Estimated by a model fitted to DFT

YCuS2(001) covered by Sr3Ti2O7(001) / estimated r²SCAN+rVV10 / work of separation: 0.63 J/m²
Ba(110)/thortveitite-type Sc2Si2O7(110) / estimated r²SCAN+rVV10 (remark: this method failed a lab check: a work of adhesion's change between two substrates) / work of separation: 0.74 J/m²